Surrogate-model predictions

A single C atom replacing O next to the Cu interstitial in polar orthorhombic HfO2 was studied in ML-predicted HSE06 (remark: shallow levels aren't counted), where its ε(+1/0) above the valence band maximum equals 2.79 eV.